Estimates, from a fitted model

# ML-estimated band gap [eV]; ML-estimated formation enthalpy [eV/atom]; ML-estimated volume per atom [Å³ per atom]; ML-estimated volume modulus [gigapascals]; ML-estimated Debye temperature [kelvins]
Ag4Zr3Te14 | 0.36, -0.51, 28.6, 35.8, 170
Ba3Si0.5Bi2.5Se8 | 0.97, -1.20, 30.5, 35.9, 180
Dy2Eu3P4Se16 | 1.89, -1.13, 26.8, 34.0, 190
HgNa4As2 | 1.17, -0.46, 27.8, 24.3, 200
H4CuS2O5 | 3.11, -0.99, 10.60, 25.4, 330
PbP2H18C6Cl4 | 3.72, -0.22, 12.32, 10.7, 210
BiI0.04Cl0.96O | 3.07, -1.33, 18.99, 53, 200
Cd0.44Cu1.85Ge0.1S4.1Sn0.9Zn0.66 | 1.45, -0.56, 20.5, 70, 290
SnP2 | 0.88, -0.13, 20.5, 52, 310
K3Sb2I9 | 2.00, -0.88, 43.7, 12.6, 120
AuCsS2 | 2.00, -0.66, 29.7, 17.4, 120
ScHSe2 | 1.70, -1.19, 21.1, 33.5, 230
Sc2Cs2As2S9 | 2.19, -1.16, 27.1, 22.5, 210
Cu8SnS6 | 1.24, -0.31, 16.79, 72, 270
O9SrTa2Tl2 | 2.99, -2.37, 13.34, 135, 330
NbCsSO6 | 3.67, -2.23, 16.60, 35.6, 290
Hg0.44Cd0.56S | 1.62, -0.52, 25.1, 57, 180
Fe0.04Sc1.96O3 | 4.60, -3.90, 11.93, 187, 680
As1.9Bi0.1S3 | 2.23, -0.18, 23.6, 15.7, 200
YNi0.2Mg0.8AsO | 1.18, -2.26, 17.32, 85, 360
Cs3Bi1.4Sb0.6Br9 (P-3m1, no. 164) | 2.46, -1.34, 38.5, 13.3, 120
NaSc0.75B0.25S2 | 2.66, -1.71, 19.90, 49.3, 350
AsK3S4 | 3.07, -1.04, 28.0, 18.6, 200
TbAs0.75Sb0.25O4 | 4.79, -2.71, 13.47, 136, 420